{"formula": "PdScRh4", "sg": "#123", "xc": "ML-r²SCAN", "interband part of Im ε(ω) at a photon energy of 3 eV": 16.2}
{"formula": "AgZn4Y3", "sg": "#123", "xc": "ML-r²SCAN", "interband part of Im ε(ω) at a photon energy of 3 eV": 11.7}
{"formula": "Nb6Si16TcPb", "sg": "#127", "xc": "ML-r²SCAN", "interband part of Im ε(ω) at a photon energy of 3 eV": 23.6}
{"formula": "GaPdSn2Dy4", "sg": "#166", "xc": "ML-r²SCAN", "interband part of Im ε(ω) at a photon energy of 3 eV": 12.9}
{"formula": "Zn6Zr5Au", "sg": "#71", "xc": "ML-r²SCAN", "interband part of Im ε(ω) at a photon energy of 3 eV": 13.9}
{"formula": "Ta2Cr3Co", "sg": "R-3m", "xc": "ML-r²SCAN", "interband part of Im ε(ω) at a photon energy of 3 eV": 22.3}
{"formula": "Ag6PdBa2", "sg": "#164", "xc": "ML-r²SCAN", "interband part of Im ε(ω) at a photon energy of 3 eV": 6.39}
{"formula": "LaNi2Ge", "sg": "Pmmn", "xc": "ML-r²SCAN", "interband part of Im ε(ω) at a photon energy of 3 eV": 10.5}
{"formula": "W3O5", "sg": "P21", "xc": "ML-r²SCAN", "interband part of Im ε(ω) at a photon energy of 3 eV": 4.51}
{"formula": "ZrO4Zn2Nb", "sg": "#38", "xc": "ML-r²SCAN", "interband part of Im ε(ω) at a photon energy of 3 eV": 5.39}
{"formula": "SnAg6Mg2", "sg": "#12", "xc": "ML-r²SCAN", "interband part of Im ε(ω) at a photon energy of 3 eV": 8.0}
{"formula": "Nb2ZnSe4", "sg": "#12", "xc": "ML-r²SCAN", "interband part of Im ε(ω) at a photon energy of 3 eV": 11.8}
{"formula": "Gd2YMg6Au3", "sg": "Cmcm", "xc": "ML-r²SCAN", "interband part of Im ε(ω) at a photon energy of 3 eV": 7.9}
{"formula": "GaNi2Ti2", "sg": "#127", "xc": "ML-r²SCAN", "interband part of Im ε(ω) at a photon energy of 3 eV": 18.3}
{"formula": "Nb4Ta5Sb", "sg": "#123", "xc": "ML-r²SCAN", "interband part of Im ε(ω) at a photon energy of 3 eV": 16.9}
{"formula": "Mn8Ca3Si6", "sg": "#189", "xc": "ML-r²SCAN", "interband part of Im ε(ω) at a photon energy of 3 eV": 12.6}
{"formula": "IrScLa", "sg": "#62", "xc": "ML-r²SCAN", "interband part of Im ε(ω) at a photon energy of 3 eV": 14.7}
{"formula": "Au6SbZn", "sg": "P4/mmm", "xc": "ML-r²SCAN", "interband part of Im ε(ω) at a photon energy of 3 eV": 9.6}
{"formula": "Au6Pt12Al8Ta2Y3", "sg": "#129", "xc": "ML-r²SCAN", "interband part of Im ε(ω) at a photon energy of 3 eV": 11.6}
{"formula": "NiRh4Ir", "sg": "C2/c", "xc": "ML-r²SCAN", "interband part of Im ε(ω) at a photon energy of 3 eV": 16.2}
{"formula": "Y2PtTe", "sg": "R3m", "xc": "ML-r²SCAN+rVV10", "interband part of Im ε(ω) at a photon energy of 3 eV": 8.9}
{"formula": "Ba17In4GaSn2", "sg": "P-1", "xc": "ML-r²SCAN", "interband part of Im ε(ω) at a photon energy of 3 eV": 7.51}
{"formula": "RhGaCu6", "sg": "#25", "xc": "ML-r²SCAN", "interband part of Im ε(ω) at a photon energy of 3 eV": 9.8}
{"formula": "InPdNi4", "sg": "#216", "xc": "ML-r²SCAN", "interband part of Im ε(ω) at a photon energy of 3 eV": 9.6}
{"formula": "InAg3Sc4", "sg": "#25", "xc": "ML-r²SCAN", "interband part of Im ε(ω) at a photon energy of 3 eV": 8.0}
{"formula": "Sn9CaSr2", "sg": "#123", "xc": "ML-r²SCAN", "interband part of Im ε(ω) at a photon energy of 3 eV": 6.05}
{"formula": "IFe2", "sg": "Fd-3m", "xc": "ML-r²SCAN", "interband part of Im ε(ω) at a photon energy of 3 eV": 12.0}
{"formula": "InNi2P", "sg": "#59", "xc": "ML-r²SCAN", "interband part of Im ε(ω) at a photon energy of 3 eV": 12.2}
{"formula": "In4PtRhBa2", "sg": "#38", "xc": "ML-r²SCAN", "interband part of Im ε(ω) at a photon energy of 3 eV": 11.1}
{"formula": "PbZnHfSc", "sg": "#99", "xc": "ML-r²SCAN", "interband part of Im ε(ω) at a photon energy of 3 eV": 15.0}
{"formula": "Rh3ZnSi2", "sg": "#74", "xc": "ML-r²SCAN", "interband part of Im ε(ω) at a photon energy of 3 eV": 12.3}
{"formula": "Co3Te4", "sg": "#12", "xc": "ML-r²SCAN+rVV10", "interband part of Im ε(ω) at a photon energy of 3 eV": 10.7}